At the ML-r²SCAN level, Na3KSiO4 [P-1] shows an electron effective mass of 0.48 m_e.